Estimates, from a fitted model

For each compound: ML-estimated fundamental gap [eV]; ML-estimated melting point [kelvins]; ML-estimated average atomic volume [Å³ per atom]
Cs2Hg3Te4 is 1.82 900 37
Ba4.2Ca1.8Re2ON6 is 1.40 1604 19.4
KNa8(B7O12)3 is 4.77 1016 11.1
Rb2Pr2Ti3O10 is 3.37 1754 13.6
CeLiGa4S8 [Fddd] is 2.55 1388 21
Rb2PtCl4Br2 is 1.98 722 29
GaSb0.93Bi0.07 is 0.52 893 29
PrTiS3 is 0.38 1726 20
Cu2GeSe0.88S2.12 is 1.47 1024 19.4
RuSe0.3S0.7Te is 0.75 1572 18.8
Sc2S1.9Te0.1Se is 1.72 1780 22
InSbO2Cl is 2.91 1014 18.4
TaBiSe4 is 0.56 1205 25
CsAl5Se8 is 3.29 1347 27
Sn0.96Pb0.04I4 is 2.20 435 46
LaAlS3 is 2.93 1550 21